Provenance: each value below was estimated by a machine-learned model emulating the named method, and none was calculated or measured. Some random noise has been added.

Estimated segregation energy (final minus initial energy as the dopant leaves the semiconductor interior for the best interface site) for Ge at a site normally held by Si in the interfacial region of Y3Ge5/Si(111) (remark: an idealized interface) (surrogate r2SCAN): 0.02 eV.
This section concerns the nearest-neighbour configuration of the S-on-N substitution and Fe at an interstitial site in wurtzite AlN, whose complex binding energy (sum of the two neutral formation energies minus that of the neutral pair) in surrogate HSE06 is 0.3 eV.
In this work, the pairing energy (isolated neutral defects minus neutral pair, positive if bound) for substitutional Te on the O site next to the F interstitial in litharge-type SnO at the surrogate HSE06 level is 0.0 eV.
Note that the surrogate HSE06 binding energy (neutral pair relative to its separate neutral parts, positive if bound) for a single S interstitial paired with N at an interstitial site at nearest-neighbour distance in Al2O3 (R-3c) is 3.0 eV.
In this work, the pair stabilization energy (energy saved by combining two neutral defects into a neutral complex) for a pair of adjacent defects in BN (F-43m) comprising the Cu_i defect and one Li atom in place of a host B atom at the surrogate HSE06 level is about 7.42 eV.
Within surrogate HSE06, the pair binding energy for Si (Fd-3m) containing an extra Ru atom between lattice sites and substitutional Pt on the Si site as nearest neighbours (remark: all defects neutral) comes to about 1.56 eV.
For an overlayer of Ag(111) on Ti-ended Ti5Si3(0001) (Mn5Si3 structure) with F at an areal density of 6.3 nm^-2 at the buried interface (remark: this method has passed no lab check, and failed one on pairs that react), the work of adhesion (energy per area to part the interface into relaxed surfaces, leaving the impurity where the energy is lower) at the surrogate r2SCAN+rVV10 level of theory is about 1.28 J/m².
The value we adopt for the surrogate HSE06 stepwise interstitial binding energy of the Sc_i defect trapped by the Al4V cluster in Si (remark: all defects neutral) is 1.0 eV.
Result for a layer of RuAl(110) on a substrate of ReB2(10-10) (rhenium diboride structure) with an amount of Si equivalent to 0.28 ML sandwiched between them (remark: this method has passed no lab check, and failed one on pairs that react), surrogate r2SCAN+rVV10 level, work of separation (relaxed, with the impurity staying on whichever surface gives the lower energy): 3.3 J/m2.
Checked the surrogate HSE06 binding energy (energy released when two neutral defects form a neutral pair) for a pair of adjacent defects in Si (Fd-3m) comprising the N-on-Si substitution and the Zn interstitial and got about 2.91 eV.
The surrogate r2SCAN functional places the dopant segregation energy (positive if the dopant prefers the semiconductor interior to every interface site) for Cu at an interstitial site located at the Ge(111)/MoNi3 boundary (remark: an idealized interface) at -1.46 eV.
For a monovacancy with four Te substituted in its first shell in Si (Fd-3m) after capturing an interstitial C atom, the incremental binding energy (separate cluster and interstitial minus the combined complex, all neutral) expected from surrogate HSE06 is 1.1 eV.
At the surrogate HSE06 level, the binding energy (energy released when two neutral defects form a neutral pair) for one Na atom in an interstitial position immediately neighbouring a substitutional Nb atom in Ge is 0.86 eV.
